Surrogate-model predictions for materials that may not exist (not simulated directly)

a-Ge0.43Te0.39P0.14Sb0.04
functional: ML-r2SCAN with HSE06's shift
remark: a learned potential made the glass; this method failed a lab check
estimated Tauc gap: 0.3 eV

amorphous Ge59Ta41 oxide
functional: ML-r2SCAN with HSE06's shift
remark: a learned potential made the glass; this method failed a lab check
estimated Tauc gap: 5.0 eV

amorphous Si81Zr9W6Ca4 oxynitride with 65% N
functional: ML-r2SCAN with HSE06's shift
remark: a learned potential made the glass; this method failed a lab check
estimated Tauc gap: 3.6 eV

a-Si0.37Al0.34B0.29O1.69
functional: ML-r2SCAN with HSE06's shift
remark: a learned potential made the glass; this method failed a lab check
estimated Tauc gap: 6.9 eV

amorphous silicon yttrium calcium oxynitride (Si0.71Y0.19Ca0.1O0.524N0.854)
functional: ML-r2SCAN with HSE06's shift
remark: a learned potential made the glass; this method failed a lab check
estimated Tauc gap: 4.5 eV

amorphous Ge29Si41Al30
functional: ML-r2SCAN with HSE06's shift
remark: a learned potential made the glass; this method failed a lab check
estimated Tauc gap: 1.3 eV

amorphous Hf71Al18Y6Sc5 oxynitride with 9% N
functional: ML-r2SCAN with HSE06's shift
remark: a learned potential made the glass; this method failed a lab check
estimated Tauc gap: 4.5 eV

glassy tantalum silicon strontium oxide (Ta$_{0.63}$Si$_{0.23}$Sr$_{0.14}$O$_{2.175}$)
functional: ML-r2SCAN with HSE06's shift
remark: a learned potential made the glass; this method failed a lab check
estimated Tauc gap: 4.9 eV

amorphous Hf46Al21Sr17Zr16 oxide
functional: ML-r2SCAN with HSE06's shift
remark: a learned potential made the glass; this method failed a lab check
estimated Tauc gap: 5.5 eV

a-Sn0.65Ge0.19Zn0.09Al0.07O1.88
functional: ML-r2SCAN with HSE06's shift
remark: a learned potential made the glass; this method failed a lab check
estimated Tauc gap: 2.5 eV

glassy Al-In-Se (21 at.% In and 14 at.% Se, balance Al)
functional: ML-r2SCAN with HSE06's shift
remark: a learned potential made the glass; this method failed a lab check
estimated Tauc gap: 1.5 eV

a-Si0.63La0.28Sr0.09O1.77
functional: ML-r2SCAN with HSE06's shift
remark: a learned potential made the glass; this method failed a lab check
estimated Tauc gap: 6.5 eV

amorphous Hf38Co33La29 oxide
functional: ML-r2SCAN with HSE06's shift
remark: a learned potential made the glass; this method failed a lab check
estimated Tauc gap: 4.2 eV

amorphous Al63Sc23Si14 oxynitride with 21% N
functional: ML-r2SCAN with HSE06's shift
remark: a learned potential made the glass; this method failed a lab check
estimated Tauc gap: 4.9 eV

a-Sn0.61Si0.33Al0.06O1.97
functional: ML-r2SCAN with HSE06's shift
remark: a learned potential made the glass; this method failed a lab check
estimated Tauc gap: 3.1 eV

amorphous As12Se62Te26
functional: ML-r2SCAN with HSE06's shift
remark: a learned potential made the glass; this method failed a lab check
estimated Tauc gap: 1.0 eV

a-Nb0.5Sb0.47S0.03
functional: ML-r2SCAN with HSE06's shift
remark: a learned potential made the glass; this method failed a lab check
estimated Tauc gap: 2.0 eV

a-La0.72Si0.28O1.64
functional: ML-r2SCAN with HSE06's shift
remark: a learned potential made the glass; this method failed a lab check
estimated Tauc gap: 5.5 eV

amorphous Zr88Si12 oxynitride with 50% N
functional: ML-r2SCAN with HSE06's shift
remark: a learned potential made the glass; this method failed a lab check
estimated Tauc gap: 3.1 eV

a-Ge0.56Se0.3Te0.14
functional: ML-r2SCAN with HSE06's shift
remark: a learned potential made the glass; this method failed a lab check
estimated Tauc gap: 0.5 eV

amorphous Zr33Nb24Hf23Ti20 oxide
functional: ML-r2SCAN with HSE06's shift
remark: a learned potential made the glass; this method failed a lab check
estimated Tauc gap: 4.3 eV

a-Y0.39Si0.33Ti0.18Al0.1O1.75
functional: ML-r2SCAN with HSE06's shift
remark: a learned potential made the glass; this method failed a lab check
estimated Tauc gap: 4.6 eV

glassy Si$_{28}$Al$_{7.1}$B$_{2.2}$O$_{47.6}$N$_{15}$
functional: ML-r2SCAN with HSE06's shift
remark: a learned potential made the glass; this method failed a lab check
estimated Tauc gap: 5.8 eV

amorphous Mo55Zr32Ta13 oxide
functional: ML-r2SCAN with HSE06's shift
remark: a learned potential made the glass; this method failed a lab check
estimated Tauc gap: 4.1 eV